None of the values below was calculated or measured; each is a machine-learned estimate of what the named method would yield. Some random noise has been added.

Estimated r2SCAN puts the dopant segregation energy for C on the Si sublattice at the junction of HfRh and Si(111) (remark: an idealized interface) at -0.2 eV.
Here the trap binding energy (last interstitial only, all species neutral, positive if trapped) for an extra Cl atom between lattice sites held at the dopant-decorated vacancy Mg2V in Ge (Fd-3m) is given by estimated HSE06 as about 3.2 eV.
Based on estimated r2SCAN, the impurity-modified work of separation for Ru(0001) on rock salt-type LiF(001) with 11.5 atoms of Cl per square nanometre between them (remark: not checked against measurements) is estimated at about 0.25 J/m2.
For an interstitial vanadium atom at the buried interface of Ta5Si3-covered Si(111) (remark: an idealized interface), the segregation energy at the estimated r2SCAN level of theory is -1.7 eV.
Checked the estimated r2SCAN minimum segregation energy (interface minus semiconductor interior, at the most favourable site) for interstitial Pd at the interface that Ge(001) forms with ErGa3 (relaxed from COD 1525486) (remark: an idealized interface) and got -2.8 eV.
The entry for a complex of the N_i defect and a substitutional Mo atom at nearest-neighbour separation in silicon records the estimated HSE06 complex binding energy (sum of the two neutral formation energies minus that of the neutral pair) as 2.61 eV.
What does estimated r2SCAN give for the segregation energy per dopant atom of one As atom in place of a host Si atom at the plane of contact between CaGe and SiGe(001) (remark: an idealized interface)? about -0.6 eV.
For W(110) deposited over an amount of H equivalent to 0.67 ML on rhombohedral perovskite-type LaAlO3(10-14) (remark: this method failed a lab check: a work of adhesion's change between two substrates), we find the estimated r2SCAN+rVV10 relaxed separation energy per unit area to be about 1.31 J/m².
Entry for a complex of one vacancy and one N and three Zn on adjoining lattice sites in silicon (remark: all defects neutral): estimated HSE06 total cluster binding energy = 6.93 eV.
The relaxed work of separation for an interface holding N impurities at 5.6e14 cm⁻² between Ca(111) and ScB2(10-11) (aluminium diboride structure) (remark: not checked against measurements), according to estimated r2SCAN, is 2.6 J/m².
The value we adopt for the estimated r2SCAN segregation energy per dopant atom of one Se atom in place of a host Si atom at the interface between ZrGe2 (C49) and SiGe(110) (remark: an idealized interface) is -2.2 eV.
